a (010)-oriented ordered Ga2Te0.375Se0.125S0.5C surface [C2, no. 5] was studied in ML-r²SCAN, where its surface energy γ equals 0.90 J/m^2.
Within ML-r²SCAN, the (110) surface of Ga4Ge4WO17 [P2] is found to have a surface energy γ of 1.08 J/m^2.
Within ML-r²SCAN, the (112) surface of Mg16Sc6FePd13 [I4/mmm] is found to have a surface energy γ of 1.23 J/m^2.
Within ML-r²SCAN, an Ir2Si/α-Ga2O3 (0001) Schottky contact is found to have an interfacial energy σ of 0.90 J/m^2.
Within an ML model of the study of a defect (r²SCAN+rVV10, against HSE06's band edges), the germanium interstitial (Ge_{i}) in ordered Mg0.5Zn0.5SnSb2 [I-4, no. 82] (remark: further charges may be stable) is found to have a defect formation energy E_f (E_F at midgap, most favorable chemical potentials) of 2.01 eV.
Within ML-r²SCAN, BaAuSc [P213] is found to have a predicted E_g of 0.00 eV.
Mo5Si3 on In2AsP(001) was studied in ML-r²SCAN, where its interfacial energy σ equals 1.25 J/m^2.
RbLaSi2Se2O12 [P312, no. 149] was studied in ML-r²SCAN+rVV10, where its E_f equals -2.05 eV per atom.